Machine-learning estimates, not calculations

Compound & Theory & Remark & Work of separation [J m-2] \\
\hline
P4/mbm V3B2(100) on Fddd Ag2SeO4(011) & ML-predicted r2SCAN+rVV10 & this method failed a lab check: work of separation & 4.11 \\
Ti$_{3}$InN (100)/Sn (110) interface & ML-predicted r2SCAN+rVV10 & - & 2.4 \\
V$_{2}$AlC (0001)/SrAl$_{4}$O$_{7}$ (110) interface & ML-predicted r2SCAN+rVV10 & this method failed a lab check: work of separation & 2.24 \\
Sc$_{3}$InN (100)/Sr$_{2}$ZnN$_{2}$ (001) interface & ML-predicted r2SCAN+rVV10 & this method failed a lab check: work of separation & 1.35 \\
V$_{2}$C (111)/AgInO$_{2}$ (01$\bar{1}$2) interface & ML-predicted r2SCAN+rVV10 & this method failed a lab check: work of separation & 2.94 \\
Rh (111)/Fe$_{3}$C (110) interface & ML-predicted r2SCAN+rVV10 & - & 5.16 \\
P-6m2 TaN(11-20) on Pnma TiB(101) & ML-predicted r2SCAN+rVV10 & - & 3.7 \\
HfIr$_{3}$ (111)/CrB$_{4}$ (001) interface & ML-predicted r2SCAN+rVV10 & - & 5.36 \\
LaB$_{6}$ (111)/Er$_{2}$O$_{2}$Se (0001) interface & ML-predicted r2SCAN+rVV10 & this method failed a lab check: work of separation & 1.16 \\
MnPt (110)/GaGeTe (0001) interface & ML-predicted r2SCAN+rVV10 & this method failed a lab check: work of separation & 0.88 \\
YZn (110)/P$_{2}$O$_{5}$ (100) interface & ML-predicted r2SCAN+rVV10 & this method failed a lab check: work of separation & 0.96 \\
Pm-3n V3Sb(110) on Fm-3m BaTe(100) & ML-predicted r2SCAN+rVV10 & this method failed a lab check: work of separation & 1.36 \\
Fm-3m LiCl(100) on I-42d CuBS2(101) & ML-predicted r2SCAN+rVV10 & - & 0.39 \\
Ru (10$\bar{1}$0)/BaPd (111) interface & ML-predicted r2SCAN+rVV10 & - & 2.64 \\
Cmcm VB(111) on I4/mcm BaTe2(112) & ML-predicted r2SCAN+rVV10 & this method failed a lab check: work of separation & 1.51 \\
TbZn (111)/SrCaGe (100) interface & ML-predicted r2SCAN+rVV10 & this method failed a lab check: work of separation & 1.61 \\